Values estimated by a neural network (not first-principles results):

[ML-r2SCAN+rVV10] AgFe2AlSe4 (silver iron aluminum selenide) in I-42m, (001) slab: surface energy = 0.68 J/m²
[ML-HSE06] Tl3S5 (thallium sulfide) in P-1, (001) slab, from the bulk band edges: ionization energy = 4.80 eV
[ML-r2SCAN] bromine in rhodium at 750 K: free energy of segregation to grain boundaries = -1.37 eV
[ML-r2SCAN] KTi3N4 (potassium titanium nitride) in P63/mmc: predicted band gap = 0.00 eV
[ML-r2SCAN+U] Ni2Ga2O5 (nickel gallium oxide) in C2/m, (100) slab: surface energy = 0.78 J/m²
[ML-r2SCAN with HSE06 band edges] manganese(II) orthogermanate in Fd-3m, Si substitutional on Ge (Si_Ge) (remark: further charges may be stable): transition level above valence band (+1/0) = 0.28 eV
[ML-r2SCAN+D3] amorphous Si9Ge12S79 (remark: a learned potential made the glass): predicted gap without tail states = 2.52 eV
[ML-r2SCAN+rVV10] Tl3Y2ErSe6 in C2/m: electron effective mass = 0.87 electron masses
[ML-r2SCAN] body-centered cubic vanadium metal, dilute Nb solute: heat of solution from its element = 0.22 eV
[ML-r2SCAN on a learned potential's paths] NdHf2F11 (neodymium hafnium fluoride) in Cm, interstitial F (F_i) diffusion, ion charge: -1, path: the easiest: migration barrier = 0.55 eV
[ML-r2SCAN+rVV10 with HSE06 band edges] SrNbO3(101) (Pnma) deposited on NiSi3P4(100) (I-42m) (remark: this method failed a lab check): electron barrier = 0.60 eV
[ML-HSE06] Sr4GaTaO8 (strontium gallium tantalum oxide) in Cmmm, (101) slab, from the bulk band edges: ionization energy = 5.28 eV
[ML-r2SCAN+rVV10] As3GaInPtY2(11-23) in P-6m2: surface energy = 1.11 J/m²
[ML-r2SCAN+U] LiMn2ErO4 (lithium manganese erbium oxide) in R3 (remark: 4f levels left out): predicted band gap = 2.25 eV
[ML-r2SCAN with hybrid band edges] amorphous Hf0.8Zn0.2O1.54N0.17 on monolayer WS2 (remark: a learned potential made the glass; this method failed a lab check): electron barrier = 1.87 eV
[ML-r2SCAN] LaCuTe2 (lanthanum copper telluride) in P-3m1: electronic permittivity by r2SCAN = 10.3
[ML-r2SCAN] Pt2AlO6 (platinum aluminum oxide) in P42/mnm, (101) slab: work function = 6.65 eV
[ML-r2SCAN with HSE06 band edges] Ni2In3/CdSe(10-10) metal-semiconductor junction (remark: this method failed a lab check): electron barrier = -0.01 eV
[ML-r2SCAN+rVV10 with HSE06 band edges] Rh(111) (Fm-3m) deposited on CaMg2As2(0001) (P-3m1) (remark: this method failed a lab check): electron barrier = 0.72 eV
[ML-r2SCAN+U] FFe2LaO6Sr2 in P4/nmm: bulk modulus = 130 GPa
[an ML model of the study of adsorption in HSE06 (starting from r2SCAN's structures)] hafnium(IV) carbide(100) in Fm-3m: adsorption energy of H by HSE06 = -0.57 eV
[ML-r2SCAN+rVV10 with HSE06 band edges] Sb(0001) coating on ScPO4(100): electron barrier = 2.07 eV
[ML-PBEsol] RbGd2CuTe4 (rubidium gadolinium copper telluride) in Cmcm: shear modulus = 19.9 GPa
[ML-r2SCAN+rVV10] bilayer WS2 (remark: this method failed a lab check): work of separation = 0.344 J/m²
[ML-r2SCAN+rVV10 with HSE06 band edges] NbRh3(111) (Pm-3m) deposited on MgB7(001) (Imma) (remark: this method failed a lab check): electron barrier = 0.94 eV
[ML-r2SCAN+rVV10] GaMg2PS2(11-20) in P3m1: ionization energy = 5.73 eV
[ML-r2SCAN] Mg-Sc-Al-Pd compound MgSc2AlPd4 in Pmmm: formation energy = -0.88 eV per atom
[ML-HSE06] Ca4GeSe5 in I4: predicted band gap = 2.76 eV
[ML-r2SCAN+rVV10] elemental tin in P63/mmc, dilute Mn solute: heat of solution from its element = 1.06 eV
[ML-r2SCAN+U] TiRuO4 in Pmn21: bulk modulus = 235 GPa
[ML-r2SCAN] TeO2 in C2, (10-1) surface: ionization energy = 6.28 eV
[ML-r2SCAN] As3Fr4O17Ta3 in Pnma: static dielectric constant = 16.7